Predictions of a model fitted to DFT for real and hypothetical materials (not calculations)

- Zr3SnO8 (zirconium tin oxide) (P-4m2), neutral O-site vacancy, O-rich conditions: ML-DFT (r2SCAN) E_form 3.70 eV